Learned estimates of DFT results for materials that may not exist:

ML-r²SCAN run on monoclinic Cu3YP7(010) surface [P2_1/m], from the bulk band edges finished: IP = 4.76 eV
ML-GGA-PBEsol run on monoclinic SiB14C52 [Cm] finished: predicted band gap = 0.00 eV
ML-r²SCAN run on rhombohedral Ca2Ti7O16 [R-3] finished: mean linear CTE at 300 K = 9.3 10⁻⁶/K
ML-r²SCAN run on orthorhombic NiPSe(001) surface [Pbca] finished: surface energy = 0.25 J m⁻²
ML-HSE06 + SOC run on Al0.1875Ga0.8125N/In0.125Al0.3125Ga0.5625N on Al0.5Ga0.5N(10−10) (remark: this method failed a lab check) finished: VBO (Al0.1875Ga0.8125N − In0.125Al0.3125Ga0.5625N) = -0.10 eV
ML-r²SCAN with HSE06's shift run on melt-quenched amorphous Hf28.8Al8.6O47N15.7 (remark: a learned potential made the glass; this method failed a lab check) finished: predicted Tauc optical gap = 3.92 eV
ML-GGA-PBEsol run on monoclinic LaRuRhH2(100) surface [C2/c] finished: E_vac − E_F = 3.34 eV
ML-r²SCAN+rVV10 run on 1L α-In2Se3 (tetrahedral indium down) on a PdBi2 electrode finished: unrelaxed work of separation W_sep = 0.32 J m⁻²